ML-r²SCAN+rVV10 predicts that NbRu (101) [P4/mmm] on top of zinc telluride (110) [F-43m] (remark: this method failed a lab check) has a work of separation of 1.81 J/m².

ML-r²SCAN gives a dilute solid solution of iron in elemental tin (Sn) (space group Fd-3m) a heat of solution from its element of 2.20 eV.

ML-r²SCAN with HSE06 band edges predicts that a chromium diphosphide/β-Ga2O3 (001) Schottky junction (remark: this method failed a lab check) has an electron barrier of 0.73 eV.

ML-r²SCAN+rVV10 gives a neutral Ba vacancy in SnBaTe3 (space group P-31m) (Ba-rich) a defect formation energy of 5.30 eV.

ML-r²SCAN gives the (10-1) surface of Y2Bi2O7 (space group C2/c) a surface energy of 0.73 J/m².

ML-r²SCAN with HSE06 band edges predicts that Li on Ca's site in NaLi3Ca3MgAs4 (space group R3m) (in the growth that favours it most) (remark: further charges may be stable) has a formation energy with Fermi level in mid gap of 0.14 eV.

ML-r²SCAN predicts that Mn1 N4 W1 Zn2 (space group I-42m) (remark: without LO-TO splitting) has a top optical phonon of 847 cm⁻¹.

ML-r²SCAN predicts that amorphous SiO2/HfO2 with an oxide layer of 50% W and 50% Zr, at 10.9×10¹⁴ cations/cm² (remark: a learned potential made the glass; this method failed a lab check; the HfO2 is largely crystalline) has a threshold shift of -0.150 V.